Output of a DFT surrogate (not first-principles results).

BiB3Te6 (#1) by ML-DFT (r2SCAN) => valence-band hole effective mass 0.58 m_e
monolayer ZrNCl on HfTe2 by ML-r2SCAN+rVV10 => ideal work of separation (unrelaxed) 0.20 J/m2
TlLuCr2O8 (#164) by ML-DFT (r2SCAN) => electron band mass 2.00 m_e
amorphous Dy0.8Ga0.2O1.5 on GaN by ML-r2SCAN with hybrid band edges (remark: a learned potential made the glass; this method failed a lab check; 4f levels left out) => electron injection barrier 1.19 eV
Ce9B10N4 (C2/c) by ML-DFT (r2SCAN) => shear modulus G 81 GPa
a-Y2O3-SiO2-MgO (molar ratio 38.9:43.1:18.1) by ML-hybrid DFT (HSE06) (remark: a learned potential made the glass) => predicted electronic gap counting tail states 5.40 eV
orthorhombic Cu3AsS4, Cu vacancy hopping, ion charge: 1, path: the easiest by ML-HSE06 on a learned potential's paths => migration barrier 0.81 eV
SnO2 (110) covered by AlInN2 (010) [wurtzite (10-10)], fit 2 by ML-r2SCAN+rVV10 (remark: this method failed a lab check) => work of interfacial separation 1.44 J/m2
Mg2GaSnN (#11), (100) slab by ML-DFT (r2SCAN) => specific surface energy 0.66 J/m2
Sn6GeO8 (#186), (11-20) slab, from the bulk band edges by ML-DFT (r2SCAN) => ionisation energy 5.39 eV
In2S3 (001)/MoO3 (100) heterojunction by ML-r2SCAN+rVV10 with HSE06 band edges => valence band lineup (In2S3 measured from MoO3) 2.53 eV
Cu (111) on a berlinite-structured GaPO4 (01−12) substrate by ML-r2SCAN+rVV10 (remark: this method failed a lab check) => work of separation (WoS) 0.87 J/m2
FeMn3Pt2 (Cmmm) by ML-DFT (r2SCAN) => predicted energy gap 0.00 eV
Ca3(AsO4)2 (R-3m) by ML-DFT (r2SCAN) => shear modulus G 42.1 GPa
SnBaZn2Se4 (#121) by ML-r2SCAN+rVV10 => isotope-pure κ_ph at room temperature, averaged over directions (BTE, r2SCAN) 0.90 W m⁻¹ K⁻¹
cubic CuI (100) covered by Na (110), fit 2 by ML-r2SCAN+rVV10 (remark: this method failed a lab check) => work of interfacial separation 0.83 J/m2